# Estimates from a network trained on simulations for real and hypothetical materials

Task: estimate the ML-DFT (r2SCAN) result for MgIn4 in I4/mmm.
Answer: bulk modulus K 41.6 GPa